Estimated by a model fitted to DFT

Pm-3m ZrRu(111) on Pmc21 AlInN2(100) [wurtzite (11-20)] by estimated r2SCAN+rVV10 (remark: this method failed a lab check: work of separation) => work of separation 3.5 J/m²
P6_3/mcm Hf5Al3N(10-10) on P6_3/mmc Zr(0001) by estimated r2SCAN+rVV10 => work of separation 3.4 J/m²
Pnnm CuSe2(010) on Fd-3m Ca2Nb2O7(110) by estimated r2SCAN+rVV10 (remark: this method failed a lab check: work of separation) => work of separation 0.4 J/m²
P63/mcm Sc5Ge3(10-10) on I-42d CuGaS2(101) by estimated r2SCAN+rVV10 (remark: this method failed a lab check: work of separation) => work of separation 2.2 J/m²
P6/mmm YbSi2(11-21) on R-3m Ba3As2O8(01-15) by estimated r2SCAN+rVV10 (remark: this method failed a lab check: work of separation) => work of separation 1.1 J/m²
I4/mmm Pa(110) on C2/m TaAs2(20-1) by estimated r2SCAN+rVV10 => work of separation 3.5 J/m²
P-3m1 SiTe2(0001) on Fm-3m Li2O(111) by estimated r2SCAN+rVV10 (remark: this method failed a lab check: work of separation) => work of separation 0.3 J/m²
Fm-3m NaCl(110) on P2/c InTaO4(010) by estimated r2SCAN+rVV10 => work of separation 0.5 J/m²
Pnma Co2Si(101) on P6_3/mmc Li3P(0001) by estimated r2SCAN+rVV10 (remark: this method failed a lab check: work of separation) => work of separation 1.9 J/m²
I4/mmm TiGa3(001) on P63/mcm Ta5N6(0001) by estimated r2SCAN+rVV10 => work of separation 2.5 J/m²
Pnma Pt2Ge3(100) on R-3m Ba3Nb2O8(0001) by estimated r2SCAN+rVV10 (remark: this method failed a lab check: work of separation) => work of separation 0.7 J/m²
P-6m2 TaN(11-20) on R-3c InF3(01-12) by estimated r2SCAN+rVV10 (remark: this method failed a lab check: work of separation) => work of separation 2.7 J/m²
interface between Re(0001) and Sn-terminated SrSnO3(010) by estimated r2SCAN+rVV10 (remark: this method failed a lab check: a work of adhesion's change between two substrates) => work of separation 2.4 J/m²
I-42m Cu2CdGeSe4(001) on Fm-3m PbS(110) by estimated r2SCAN+rVV10 => work of separation 0.6 J/m²
P6_3/mmc Re(10-11) on Fm-3m Ag(110) by estimated r2SCAN+rVV10 => work of separation 3 J/m²
I-4 Cu2ZnGeTe4(001) on P4/nmm PrOI(001) by estimated r2SCAN+rVV10 => work of separation 0.3 J/m²
Pm-3m FeCo(110) on Im-3m Fe(100) by estimated r2SCAN+rVV10 => work of separation 4.7 J/m²
P63/mcm Y5Ge3(0001) on P63/mmc Zr2InN(0001) by estimated r2SCAN+rVV10 => work of separation 2.9 J/m²
Fddd TiSi2(010) on P-3m1 Ni2In3(01-11) by estimated r2SCAN+rVV10 => work of separation 2.1 J/m²
P4/mcc NbTe4(100) on Fm-3m ThO2(111) by estimated r2SCAN+rVV10 (remark: this method failed a lab check: work of separation) => work of separation 0.5 J/m²
Pm-3m BaMoO3(100) on Pm-3m TaIr3(111) by estimated r2SCAN+rVV10 => work of separation 2.8 J/m²
Fm-3m HfB12(110) on Cmc2_1 BaZnF4(010) by estimated r2SCAN+rVV10 (remark: this method failed a lab check: work of separation) => work of separation 1.3 J/m²
Fm-3m DyH2(110) on I4/mmm Ba2HfS4(110) by estimated r2SCAN+rVV10 (remark: this method failed a lab check: work of separation) => work of separation 1 J/m²
Fd-3m Fe3O4(110) on I4/mcm SrS2(112) by estimated r2SCAN+rVV10 (remark: this method failed a lab check: work of separation) => work of separation 1.3 J/m²